Machine-learning estimates, not calculations

Within ML-estimated r²SCAN+rVV10, P63/mmc ZrNi3(0001) on Fm-3m KCl(100) (remark: this method failed a lab check: work of separation) is found to have a work of separation of 0.62 J/m².

Pmmn Ag3Sn(100) on P21/m Pt6Si5(001) was studied in ML-estimated r²SCAN+rVV10, where its work of separation equals 2.42 J/m².

Within ML-estimated r²SCAN+rVV10, the hexagonal ScB2(11-20)/cubic Mg3NF3(100) interface (remark: this method failed a lab check: work of separation) is found to have a work of separation of 1.41 J/m².

Within ML-estimated r²SCAN+rVV10, I4/mcm Ta2B(101) on F-43m BP(100) (remark: this method failed a lab check: work of separation) is found to have a work of separation of 4.62 J/m².

the tetragonal Zr3Te(100)/tetragonal Ba2OTe(001) interface was studied in ML-estimated r²SCAN+rVV10 (remark: this method failed a lab check: work of separation), where its work of separation equals 0.88 J/m².

the hexagonal Mo2GaC(0001)/orthorhombic SrSn(111) interface was studied in ML-estimated r²SCAN+rVV10, where its work of separation equals 2.61 J/m².

Fd-3m Mg2GeO4(111) on R3m ZrCl2(0001) was studied in ML-estimated r²SCAN+rVV10, where its work of separation equals 0.3 J/m².

Fd-3m LaRu2(111) on R-3m Ti8C5(0001) was studied in ML-estimated r²SCAN+rVV10, where its work of separation equals 3.27 J/m².

Within ML-estimated r²SCAN+rVV10, the cubic LaMg(110)/rhombohedral NaTmS2(10-14) interface (remark: this method failed a lab check: work of separation) is found to have a work of separation of 1.28 J/m².

the tetragonal MoO2(101)/tetragonal TiAlN2(001) [rock salt (100)] interface was studied in ML-estimated r²SCAN+rVV10, where its work of separation equals 2.91 J/m².

the cuprite Cu2O(110)/orthorhombic SnS(100) interface was studied in ML-estimated r²SCAN+rVV10, where its work of separation equals 1.16 J/m².

Pb(111) on Ti2N(111) (anti-rutile type) was studied in ML-estimated r²SCAN+rVV10 (remark: this method has passed no lab check, and failed one on pairs that react), where its work of separation equals 1.63 J/m².

Within ML-estimated r²SCAN+rVV10, the cubic TmMg(100)/trigonal Hf2N2S(0001) interface (remark: this method failed a lab check: work of separation) is found to have a work of separation of 2.52 J/m².

Within ML-estimated r²SCAN+rVV10, the α-Pt2Si(100)/L12 ThRh3(111) interface is found to have a work of separation of 3.49 J/m².

Within ML-estimated r²SCAN+rVV10, the cubic GaAs(110)/orthorhombic perovskite NaMgF3(010) interface is found to have a work of separation of 0.32 J/m².

Within ML-estimated r²SCAN+rVV10, the hexagonal Co(0001)/trigonal SrMg2Bi2(10-11) interface (remark: this method failed a lab check: work of separation) is found to have a work of separation of 1.45 J/m².

the rock-salt HgPo(100)/cubic Si(100) interface was studied in ML-estimated r²SCAN+rVV10 (remark: this method failed a lab check: work of separation), where its work of separation equals 1.47 J/m².

Within ML-estimated r²SCAN+rVV10, Fe(110) on MoSi2(001) (molybdenum disilicide type) (remark: this method has passed no lab check, and failed one on pairs that react) is found to have a work of separation of 4.27 J/m².

P4/mmm NbRu(110) on R-3m Bi(01-15) was studied in ML-estimated r²SCAN+rVV10, where its work of separation equals 2.24 J/m².

Within ML-estimated r²SCAN+rVV10, I4/m Nb4N5(001) on Pca21 HfO2(100) (remark: this method failed a lab check: work of separation) is found to have a work of separation of 2.72 J/m².

the orthorhombic NiGe(001)/fcc Pt(111) interface was studied in ML-estimated r²SCAN+rVV10, where its work of separation equals 3.55 J/m².

Within ML-estimated r²SCAN+rVV10, R-3m Bi2Se3(0001) on P4/n SrBr2(110) is found to have a work of separation of 0.2 J/m².

Within ML-estimated r²SCAN+rVV10, Pm-3m VIr3(110) on Fm-3m Rh2P(100) is found to have a work of separation of 5.22 J/m².

Within ML-estimated r²SCAN+rVV10, the orthorhombic Cu2GeTe3(101)/tetragonal TiGa3(112) interface is found to have a work of separation of 1.41 J/m².